Estimates for ideal, clean interfaces

When tetragonal CoPt(001) deposited on cubic MgS(100) is calculated with ML-r²SCAN+rVV10 (remark: this method failed a lab check: work of separation), the interface separation energy is 1.7 J/m².

When tetragonal FePt(001) deposited on monoclinic Ta₂Se₃(101̄) is calculated with ML-r²SCAN+rVV10, the interface separation energy is 2 J/m².

We ran ML-r²SCAN+rVV10 on Amm2 BaTiO3(100) on P-4m2 AlInAs2(001) [zincblende (100)] and found that its interface separation energy is 1.2 J/m².

We ran ML-r²SCAN+rVV10 on cubic Ni₃Si(110) deposited on cubic Ag(110) and found that its interface separation energy is 3.1 J/m².

We ran ML-r²SCAN+rVV10 on cubic ZrRh₃(100) deposited on tetragonal NbGa₃(101) and found that its interface separation energy is 4.2 J/m².

We ran ML-r²SCAN+rVV10 on orthorhombic Ta₅B₆(010) deposited on tetragonal AgGaSe₂(101) (remark: this method failed a lab check: work of separation) and found that its interface separation energy is 1.7 J/m².

When Zr(0001) on ReB2(10−10) (rhenium diboride structure) is calculated with ML-r²SCAN+rVV10 (remark: this method has passed no lab check, and failed one on pairs that react), the work of interfacial separation per unit area is 5.5 J/m².

We ran ML-r²SCAN+rVV10 on cubic Co₂MnSi(110) deposited on rhombohedral MgCN₂(011̄2) (remark: this method failed a lab check: work of separation) and found that its interface separation energy is 0.6 J/m².

When tetragonal Si₃Ge(112) [diamond structure (110)] deposited on rhombohedral ZnSnF₆(011̄2) is calculated with ML-r²SCAN+rVV10, the interface separation energy is 0.9 J/m².

When Pm-3m CuAu3(111) on Fm-3m Ir(100) is calculated with ML-r²SCAN+rVV10, the interface separation energy is 3.6 J/m².

When cubic Ir(111) deposited on orthorhombic LaAsTe(100) is calculated with ML-r²SCAN+rVV10 (remark: this method failed a lab check: work of separation), the interface separation energy is 2.1 J/m².

When orthorhombic MgGeN₂(100) deposited on rhombohedral CsICl₂(112̄0) is calculated with ML-r²SCAN+rVV10, the interface separation energy is 0.7 J/m².

When tetragonal Ta₂Ni(110) deposited on cubic Co₂MnSn(110) is calculated with ML-r²SCAN+rVV10, the interface separation energy is 4.6 J/m².

When hexagonal MnAs(101̄1) deposited on tetragonal Pt₂Si(101) is calculated with ML-r²SCAN+rVV10, the interface separation energy is 2.1 J/m².

When hexagonal NbSi₂(101̄0) deposited on hexagonal Zr₂InN(101̄0) is calculated with ML-r²SCAN+rVV10, the interface separation energy is 2.9 J/m².

When cubic LaRu₂(100) deposited on rhombohedral YI₃(0001) is calculated with ML-r²SCAN+rVV10 (remark: this method failed a lab check: work of separation), the interface separation energy is 0.6 J/m².

We ran ML-r²SCAN+rVV10 on hexagonal LiPd(0001) deposited on hexagonal Mg(101̄1) and found that its interface separation energy is 2.9 J/m².

We ran ML-r²SCAN+rVV10 on rhombohedral PtCoO₂(0001) deposited on cubic TaIr₃(110) and found that its interface separation energy is 6 J/m².

When Fm-3m Ag(100) on Cmmm Ta5B6(010) is calculated with ML-r²SCAN+rVV10, the interface separation energy is 2.8 J/m².

When tetragonal V₃S(100) deposited on hexagonal BeO(112̄0) is calculated with ML-r²SCAN+rVV10 (remark: this method failed a lab check: work of separation), the interface separation energy is 1.4 J/m².

When P63/mmc Ru(0001) on Pnma BaI2(001) is calculated with ML-r²SCAN+rVV10 (remark: this method failed a lab check: work of separation), the interface separation energy is 0.8 J/m².

When Ga(010) on YAlO3(010) (orthorhombic perovskite structure) is calculated with ML-r²SCAN+rVV10 (remark: this method failed a lab check: a work of adhesion's change between two substrates), the work of interfacial separation per unit area is 1.8 J/m².

We ran ML-r²SCAN+rVV10 on hexagonal Nb₃Te₄(101̄0) deposited on cubic TmMg(100) and found that its interface separation energy is 2.2 J/m².

When cubic NiAl(110) deposited on tetragonal Bi₂MgO₆(110) is calculated with ML-r²SCAN+rVV10 (remark: this method failed a lab check: work of separation), the interface separation energy is 5.7 J/m².

When tetragonal MoB(001) deposited on tetragonal Ta₄N₅(001) is calculated with ML-r²SCAN+rVV10, the interface separation energy is 3.8 J/m².

When Fm-3m NdSe(100) on P63/mmc GaS(0001) is calculated with ML-r²SCAN+rVV10 (remark: this method failed a lab check: work of separation), the interface separation energy is 0.6 J/m².

We ran ML-r²SCAN+rVV10 on cubic CeO₂(110) deposited on orthorhombic InGaN₂(100) [wurtzite (11-20)] and found that its interface separation energy is 1.1 J/m².

We ran ML-r²SCAN+rVV10 on cubic MgAg(111) deposited on tetragonal YSi₂(001) and found that its interface separation energy is 2 J/m².

When orthorhombic Y₃Ge₅(011) deposited on orthorhombic Nb₂C(011) is calculated with ML-r²SCAN+rVV10, the interface separation energy is 2.9 J/m².

When SnSe(010) (Cmcm) deposited on hexagonal BN(0001) is calculated with ML-r²SCAN+rVV10, the interface separation energy is 0.3 J/m².

When tetragonal CoPt(100) deposited on cubic AlSb(110) is calculated with ML-r²SCAN+rVV10 (remark: this method failed a lab check: work of separation), the interface separation energy is 2.4 J/m².

We ran ML-r²SCAN+rVV10 on a film of Sr(001) on Nb₂O₅(100) (remark: this method failed a lab check: a work of adhesion's change between two substrates) and found that its work of interfacial separation per unit area is 1.9 J/m².